Rough figures, taken from calculations and perturbed at random.

For a defect pair of the Ga vacancy and antisite Zn on the Ga sublattice in ZnGaInO₄ (P2/m, chemically ordered alloy) (remark: the host may rearrange around Zn_Ga–v_Ga(0); the host may rearrange around v_Ga(0); v_Ga can rearrange into a lower defect), the binding energy of the complex (Fermi energy at mid-gap, positive means attraction) at the approximate HSE06 hybrid DFT level of theory is about 0.36 eV.
The table lists the approximate r²SCAN+rVV10 work per unit area to separate the interface into two free surfaces for hexagonal Sm (0001)/rhombohedral GeTe (11-20) (remark: this method failed a lab check: work of separation) as 3.8 J/m2.
The approximate r²SCAN (VASP, relaxed) result for the electron Schottky barrier shift ΔφBn of a-Ti₀.₅₀(Si,Ge)0.50/Si₀.₅Ge₀.₅ (contact sample 2, dopant: P on Ge, plane 2, site 1, NN: 2 Ge, 2 Si) is about -0.10 eV.
Question: For C on N's site next to interstitial F in wurtzite GaN (P63mc) (remark: C_N–F_i can rearrange into a lower defect), what is the metastable trap depth Ec − Et (2-/-) in approximate HSE06 hybrid DFT? Answer: 2.0 eV.
For a system consisting of Sb migration by the interstitial mechanism in Ga2O3 (C2/m, β-phase, charge +3), the approximate r2SCAN meta-GGA upper-bound estimate of the three-dimensional migration energy barrier is about 2.45 eV.
Approximate r2SCAN meta-GGA puts the energy of the lowest-lying structure found with net charge -3 and pair distance 4.92 Å, referenced to the closest pair for a defect pair of a substitutional N impurity at the O site and a substitutional Mg impurity at the Hf site in m-HfO₂ at about -0.60 eV.
Here the E(impurity in Ge) − E(impurity in Si) for substitutional Sn on Ge or Si sites at the Ge/Si(111) interface (incorporated dose: 1.95x10^14 at/cm2) is given by approximate r2SCAN meta-GGA as about 0.05 eV.
The table lists the approximate HSE06 hybrid DFT trap depth Ec − Et (-/0) for a defect pair of N on a lattice site and Ge on a lattice site in diamond (C) as 1.4 eV.
Turning to P substituting for Sb at the InAs/GaSb(001) heterointerface (incorporated dose: 1.33x10^14 at/cm2), the approximate r2SCAN meta-GGA segregation energy from bulk GaSb amounts to -0.1 eV.
For Cl interstitial migration in ZrO₂ (P2₁/c, monoclinic, q=-1) (remark: The r2SCAN search in 240 sites also met a path whose top is at only about 1.1 eV), approximate r2SCAN meta-GGA gives the upper-bound estimate of the three-dimensional migration energy barrier as about 3.74 eV.
For reference, the approximate r2SCAN meta-GGA ΔEm for 3D migration for Hf migration by the interstitial mechanism in SiGe (F-43m, ordered zinc-blende, charge +1, unpaired electrons: 3) (remark: If the spin changes on the way, to 1 unpaired electrons, the barrier in r2SCAN could be as low as 1.88 eV; If the spin changes on the way, to 1 unpaired electrons, the barrier in HSE06 could be as low as 1.95 eV) is 2.33 eV.
The approximate HSE06 hybrid DFT result for the E_mig along [0 1 0] of He migration by the interstitial mechanism in YF3 (Pnma, orthorhombic, charge 0) is about 0.84 eV.
For reference, the approximate r2SCAN meta-GGA ΔEm for 3D migration for W interstitial migration in Si (q=0) (remark: At the highest saddle the closed shell isn't the lowest electronic state; If the spin changes on the way, to 2 unpaired electrons, the barrier in r2SCAN could be as low as 2.33 eV; If the spin changes on the way, to 2 unpaired electrons, the barrier in HSE06 could be as low as 2.27 eV; If the spin changes on the way, to 4 unpaired electrons, the barrier in r2SCAN in the smaller cell could be as low as 2.49 eV) is 2.87 eV.
Approximate r2SCAN meta-GGA | S solute in Pt at 850 K | lowest site segregation energy ΔE_seg | -1.76 eV
